A fitted model's guesses for real and hypothetical materials (not first-principles results)

formula & symmetry & functional & shear modulus [GPa] \\
\hline
MgBa$_{2}$S$_{3}$ & #36 & ML-r2SCAN+rVV10 & 19.0 \\
ordered Hf$_{0.5}$Ti$_{0.5}$FePtIn & #115 & ML-r2SCAN & 52 \\
Mg$_{3}$Ti$_{4}$Ga$_{6}$Cu$_{3}$Ir$_{6}$Pt$_{2}$ & #87 & ML-r2SCAN & 63 \\
Ca5Pd4Au & P4/mmm & ML-r2SCAN & 24.6 \\
K$_{2}$Co & #136 & ML-r2SCAN & 4.73 \\
BaAlP & #63 & ML-r2SCAN & 27.1 \\
Dy3YHf2Mg2C2 & P4/mmm & ML-r2SCAN & 55 \\
Sr3Cd2Sn4TeO16 & R-3 & ML-r2SCAN+rVV10 & 42.7 \\
YAlZn & #194 & ML-r2SCAN & 57 \\
La$_{5}$ThTe$_{4}$I$_{2}$Cl & #38 & ML-r2SCAN+rVV10 & 22.3 \\
Fe5SiBe2 & I4/mcm & ML-r2SCAN & 94 \\
BaSrHgSn & #38 & ML-r2SCAN & 16.6 \\
Ti$_{3}$C & #166 & ML-r2SCAN & 60 \\
Nb2Pd2Sn & P4/mbm & ML-r2SCAN & 57 \\
Be$_{3}$Al$_{3}$Ga$_{3}$P$_{8}$ & #115 & ML-r2SCAN+rVV10 & 59 \\
Ca$_{4}$Co$_{2}$Ag$_{3}$ & #164 & ML-r2SCAN & 19.1 \\
Pt6AuB3 & P3m1 & ML-r2SCAN & 46.5 \\
V$_{7}$Fe$_{2}$O$_{18}$ & #151 & ML-r2SCAN+U & 39.5 \\
LiAlAs2 & P-421m & ML-r2SCAN & 26.4 \\
KPa$_{3}$O$_{2}$N$_{4}$ & #12 & ML-r2SCAN+rVV10 & 49 \\
In$_{2}$Al$_{2}$GeTe$_{4}$ & #5 & ML-r2SCAN+rVV10 & 19.3 \\
Sr3Ca3Ni2Pd2 & P4/mbm & ML-r2SCAN & 18.6 \\
LiCdPO$_{4}$ & #33 & ML-r2SCAN & 34.4 \\
LiPbZrVO6 & R3 & ML-PBEsol & 52 \\
sodium cuprate(III) & #166 & ML-r2SCAN+U & 71 \\
Cu(PO$_{3}$)$_{2}$ & #148 & ML-r2SCAN+U+rVV10 & 31.5 \\
LaTiTcO5 & P2, No. 3 & ML-r2SCAN+U & 73 \\
Zr2TaAlN2 & P63/mmc & ML-r2SCAN & 132 \\
Mn2BeN & P63/mmc & ML-PBEsol & 126 \\
ordered Zn$_{0.5}$Cd$_{0.5}$In$_{4}$Sb$_{4}$S & #121 & ML-r2SCAN & 21.5 \\
Ba$_{2}$La$_{2}$O$_{5}$ & #166 & ML-r2SCAN+rVV10 & 36.2 \\
Ta$_{3}$Cu$_{4}$Cd$_{3}$ & #123 & ML-PBEsol & 47.7 \\